Approximate values: calculated results with some random noise added.

Evaluating the energy to transfer the dopant from the In0.5Ga0.5P interior to the interface for substitutional Mn on the Ga or In site at the In0.5Ga0.5P/GaAs(001) heterointerface (1.56×10¹⁴ cm⁻²) with approximate r²SCAN gives -0.1 eV.
For the ε(0/−1) − Ev for magnesium at the silicon position adjacent to interstitial lithium in low quartz (silica), the approximate HSE06 value is 2.1 eV.
The table lists the approximate dielectric-dependent hybrid with spin–orbit coupling CBO (LaAl0.25Sc0.75O3 − CaHfO3) for the CaHfO3/LaAl0.25Sc0.75O3 interface on Ca0.5Pb0.5SnO3(001) (remark: this method failed a lab check: barrier for electrons) as 0.28 eV.
The table lists the approximate r²SCAN energy change on moving the impurity from bulk silicon to the interface for interfacial H_i in Si0.5Ge0.5/Si(111) (1.95×10¹⁴ cm⁻²) (remark: the alloy is an ordered stand-in) as about -0.05 eV.
Evaluating the CBO (Li2Se − InGa3N4) for the Li2Se(110) (Fm-3m)/InGa3N4(010) (Cm) [wurtzite (11-20)] heterojunction with approximate r2SCAN+rVV10 with HSE06 band edges gives 1.5 eV.
According to approximate r²SCAN, the lowest calculated energy vs. the NN pair (charge 0, separation 4.55 Å) for F on O's site next to N on O's site in ZrSiO4 (I41/amd) equals about 0.27 eV.
Approximate HSE06 predicts the metastable Ec − ε(+1/0) for fluorine at the oxygen position adjacent to a titanium vacancy defect in rutile (titanium dioxide) (remark: sensitive to the host's soft mode; the host may rearrange around F_O–v_Ti(+1); the host may rearrange around F_O–v_Ti(0); F_O–v_Ti can rearrange into a lower defect) to be 2.2 eV.
At the approximate r²SCAN level, the energy change on moving the impurity from bulk silicon to the interface for Cl as an interstitial at the interface of Ge on Si(001) (0.84×10¹⁴ per cm²) (remark: another sort of site lies lower) is 0.0 eV.
Based on approximate r²SCAN, the E_bind of the vacancy-impurity complex (attractive if > 0) for diffusion of tungsten-site silver via tungsten vacancies in bcc tungsten is estimated at 0.68 eV.
Within approximate r²SCAN, the partition energy in Si0.5Ge0.5 relative to Ge for the Si0.5Ge0.5/Ge(001) heterojunction with an interfacial Ge or Si atom replaced by Ga (1.55×10¹⁴ cm⁻²) (remark: the alloy is an ordered stand-in) comes to about 0.25 eV.
In the case of nitrogen at the oxygen position adjacent to an oxygen vacancy defect in anatase (titanium dioxide) (remark: a level of N_O–v_O may be missing), the metastable Ec − ε(+5/+4) from approximate HSE06 is 1.9 eV.
Going by approximate PBE0, the ε(+2/+1) − Ev for nitrogen at the oxygen position adjacent to an oxygen vacancy defect in alpha-aluminum oxide should be 2.4 eV.
Applied to a vertical GaGeTe/BiI3 heterostructure of monolayers (remark: this method failed a lab check: barrier for holes), approximate r2SCAN+rVV10 with HSE06 band edges gives the VBO (BiI3 − GaGeTe) as about -1.51 eV.
In the approximate PBE0 description of fluorine at the oxygen position adjacent to magnesium at the silicon position in quartz (silica) (P3221), the complex binding energy for F_O^+1 + Mg_Si^-1 -> (F_O-Mg_Si)^0 (energy released on pairing) is 2.84 eV.
Note that the approximate dielectric-dependent hybrid with spin–orbit coupling CBO (LaGaO3 − AgNbO3) for the AgNbO3/LaGaO3 interface on AgNbO3(001) (remark: this method failed a lab check: barrier for electrons) is 2.35 eV.
